Estimated by a model fitted to DFT

With surrogate r²SCAN+rVV10, we obtain for Sb$_{2}$Te$_{3}$(0001) covered by KPrO$_{2}$(10$\bar{1}$4) an ideal work of separation of 0.45 J/m^2.
With surrogate r²SCAN+rVV10, we obtain for P42/mnm TaO2(110) on Pnma IrSi(011) an ideal work of separation of 1.67 J/m^2.
With surrogate r²SCAN+rVV10, we obtain for Ga(010) on MoSi2(101) (molybdenum disilicide structure) (remark: this method has passed no lab check, and failed one on pairs that react) an ideal work of separation of 2.34 J/m^2.
With surrogate r²SCAN+rVV10, we obtain for AlP(110) covered by SnO(001) an ideal work of separation of 0.55 J/m^2.
With surrogate r²SCAN+rVV10, we obtain for LuS(100) covered by NbB(111) an ideal work of separation of 2.73 J/m^2.
With surrogate r²SCAN+rVV10, we obtain for Pt(100) covered by TiC(100) an ideal work of separation of 3.78 J/m^2.
With surrogate r²SCAN+rVV10, we obtain for Immm V3B4(001) on Pbcn V2C(111) an ideal work of separation of 5.02 J/m^2.
With surrogate r²SCAN+rVV10, we obtain for Cu(100) covered by hexagonal Co(10$\bar{1}$0) an ideal work of separation of 3.63 J/m^2.
Calculations on Bi$_{2}$GeO$_{5}$(100) covered by Nb$_{6}$C$_{5}$(110) with surrogate r²SCAN+rVV10 (remark: this method failed a lab check: work of separation) yield an ideal work of separation of 2.57 J/m^2.
With surrogate r²SCAN+rVV10, we obtain for AlTaO$_{4}$(010) covered by Mo(110) (remark: this method failed a lab check: work of separation) an ideal work of separation of 1.93 J/m^2.
Calculations on Co$_{2}$FeSi(100) covered by In(101) with surrogate r²SCAN+rVV10 yield an ideal work of separation of 2.7 J/m^2.
Calculations on Ti$_{3}$AlN(110) covered by ZrGe$_{2}$(021) with surrogate r²SCAN+rVV10 yield an ideal work of separation of 3.79 J/m^2.
Calculations on Al$_{2}$Ge$_{2}$O$_{7}$(11$\bar{1}$) covered by tetragonal MoO$_{2}$(100) with surrogate r²SCAN+rVV10 (remark: this method failed a lab check: work of separation) yield an ideal work of separation of 0.6 J/m^2.
With surrogate r²SCAN+rVV10, we obtain for MgAs$_{4}$(101) covered by Sr$_{2}$Sn(001) an ideal work of separation of 1.27 J/m^2.
With surrogate r²SCAN+rVV10, we obtain for Pm-3m YAg(111) on Fm-3m ScS(100) an ideal work of separation of 1.17 J/m^2.
Calculations on TiAl$_{3}$(112) covered by Ti$_{5}$Te$_{4}$(110) with surrogate r²SCAN+rVV10 yield an ideal work of separation of 1.4 J/m^2.
Calculations on Fm-3m Co2FeSi(111) on Pm-3m LaSn3(110) with surrogate r²SCAN+rVV10 yield an ideal work of separation of 3.03 J/m^2.
With surrogate r²SCAN+rVV10, we obtain for Pm-3m HfIr3(111) on Pm-3m RuAl(111) an ideal work of separation of 4.7 J/m^2.
With surrogate r²SCAN+rVV10, we obtain for SrMg$_{2}$N$_{2}$(10$\bar{1}$1) covered by Ti$_{5}$Se$_{4}$(110) (remark: this method failed a lab check: work of separation) an ideal work of separation of 1.28 J/m^2.
With surrogate r²SCAN+rVV10, we obtain for TiTc(100) covered by Cu$_{3}$Au(111) an ideal work of separation of 3.39 J/m^2.
Calculations on I4/mmm VNi3(001) on I4/mcm Co2B(101) with surrogate r²SCAN+rVV10 yield an ideal work of separation of 5.65 J/m^2.
Calculations on Cs$_{2}$PbCl$_{6}$(110) covered by Ir(110) with surrogate r²SCAN+rVV10 (remark: this method failed a lab check: work of separation) yield an ideal work of separation of 1.41 J/m^2.
With surrogate r²SCAN+rVV10, we obtain for YNi$_{2}$(111) covered by α-W(111) an ideal work of separation of 4.07 J/m^2.
With surrogate r²SCAN+rVV10, we obtain for ThOTe(001) covered by CuGaO$_{2}$(01$\bar{1}$2) an ideal work of separation of 0.41 J/m^2.